# Neural-network predictions for known or invented materials (not first-principles results)

[ML-r2SCAN] HfSnIrZn in F-43m: longitudinal speed of sound = 3.76 km s⁻¹
[ML-r2SCAN+rVV10] Zr₄H₄CuN₃O₃ in Pnma: longitudinal speed of sound = 6.39 km s⁻¹
[ML-r2SCAN] FeCoBi₄ in P2/m: longitudinal speed of sound = 2.84 km s⁻¹
[ML-r2SCAN] Mg₃Zn₂In₁₈ in Fd-3m: longitudinal speed of sound = 2.88 km s⁻¹
[ML-r2SCAN+rVV10] CuAl₅Te₈ in P-42m: longitudinal speed of sound = 3.76 km s⁻¹
[ML-r2SCAN] Ta₄Mo₃Cr in P4/mmm: longitudinal speed of sound = 4.93 km s⁻¹
[ML-r2SCAN+U] BiPdRhO4 in Imma: longitudinal speed of sound = 4.66 km s⁻¹
[ML-r2SCAN] La10Al10Cu3Au6 in P1: longitudinal speed of sound = 3.86 km s⁻¹
[ML-r2SCAN] Pr₃U₃Sn₂Ge₂ in Amm2: longitudinal speed of sound = 3.65 km s⁻¹
[ML-r2SCAN+rVV10] C₂₄H₁₆HgMn₂Pd₄S₆Sb₂ in P-1: longitudinal speed of sound = 3.30 km s⁻¹
[ML-r2SCAN] Y₃Mg₄Zn₂Ga₅Ag₃ in R-3m: longitudinal speed of sound = 4.67 km s⁻¹
[ML-r2SCAN+rVV10] Ga10CoSe15 in C2/m: longitudinal speed of sound = 3.52 km s⁻¹
[ML-r2SCAN+rVV10] K₂Mg₂Cu₃Se₃Br₃ in P-1: longitudinal speed of sound = 3.37 km s⁻¹
[ML-r2SCAN] Co₄IrGa₅ in P4/mmm: longitudinal speed of sound = 5.46 km s⁻¹
[ML-r2SCAN] Ni₂₄GeSb₇ in P2/m: longitudinal speed of sound = 5.32 km s⁻¹
[ML-r2SCAN+rVV10] Ba2IrBiN in P4/mmm: longitudinal speed of sound = 3.51 km s⁻¹
[ML-r2SCAN] ScIrPtAl in F-43m: longitudinal speed of sound = 4.53 km s⁻¹
[ML-r2SCAN] IrAu₅ in I4/mcm: longitudinal speed of sound = 3.32 km s⁻¹
[ML-r2SCAN] BaInGe in Pnma: longitudinal speed of sound = 3.38 km s⁻¹
[ML-r2SCAN] LaAgGa₆ in P4/mmm: longitudinal speed of sound = 4.09 km s⁻¹
[ML-r2SCAN] La₂ZrNi₂O₇ in P6₃/mmc: longitudinal speed of sound = 6.01 km s⁻¹
[ML-r2SCAN] La₃Pd₂Ga₃ in P-62m: longitudinal speed of sound = 3.56 km s⁻¹
[ML-r2SCAN] Ru2ZnSi in Fm-3m: longitudinal speed of sound = 6.36 km s⁻¹
[ML-r2SCAN+rVV10] Zr₅Sb₃ in Pmmn: longitudinal speed of sound = 4.83 km s⁻¹